ML estimates for real and hypothetical materials (not simulated directly)

Formula	Theory	Remark	Work of interfacial separation [J/m^2]
P63/mmc Mo2GaC(0001) on I4/mmm SrO2(001)	ML-r²SCAN+rVV10	this method failed a lab check	5.29
Im-3m V(100) on Fm-3m BaS(100)	ML-r²SCAN+rVV10	this method failed a lab check	1.13